Estimated by a model fitted to DFT

trigonal CaZn<sub>2</sub>P<sub>2</sub>(0001) with a face-centered cubic rhodium(111) overlayer by surrogate r2SCAN+rVV10 (remark: this method failed a lab check: work of separation) → work of separation 2.53 J/m²
film of cobalt(0001) on gallium phosphate (01−12) (berlinite type) by surrogate r2SCAN+rVV10 (remark: this method failed a lab check: a work of adhesion's change between two substrates) → work of separation 1.37 J/m²
P-3m1 Ni2In3(01-11) on F-43m AlSb(110) by surrogate r2SCAN+rVV10 (remark: this method failed a lab check: work of separation) → work of separation 1.31 J/m²
trigonal Co<sub>2</sub>AlSi<sub>2</sub>(0001) with a hexagonal tungsten diboride (0001) overlayer by surrogate r2SCAN+rVV10 → work of separation 4.64 J/m²